We study K₃LaCl₆, whose ML-estimated melting temperature is 1182 K.
Here we consider NAs₀.₂₅Au₀.₇₅, which has an ML-estimated thermal conductivity of 11 W m⁻¹ K⁻¹.
Working with SrS₂O₅? Remember its ML-estimated refractive index is 1.64.
The ML-estimated elastic constant C11 of Ni₀.₉₅Au₀.₀₅ is generally given as 196 GPa.
Nominal ML-estimated elastic constant C11 of Pd3B2: 194 GPa
Take the ML-estimated enthalpy of formation ΔH_f of Co₂.₅Cd₀.₅Sn₂Se₂ to be -0.21 eV/atom.
In what follows, the ML-estimated volume per atom V₀ of BaAlIO₂ is taken as 22 Å^3.
At 300 K, InCo has an ML-estimated point of fusion of 1271 K.
In NaSiHO₂ (Pbcm), ML-estimated melting point T_m is 990 K.
A: Dy₃PbCl₁₃ has an ML-estimated E_g of 5.07 electron volts.
The room-temperature ML-estimated bulk modulus K for Pt3.7Rh2.3 is approximately 260 GPa.
RT ML-estimated formation energy of Sr8DyI13O3: -2.29 eV/at.